At the ML-r²SCAN+rVV10 level, USc3K3Se8 in R-3m, rhombohedral shows an effective hole mass of 7.0 m_0.
At the ML-r2SCAN level, Yb on O-terminated diamond(111) shows a specific interfacial energy of -5.87 J/m2.